Estimates for ideal, clean interfaces

Within ML-estimated r2SCAN+rVV10, the cubic iridium(111)/β-Mn-type Mo3Al2C(100) interface is found to have a work of separation W_sep of 4.75 J/m².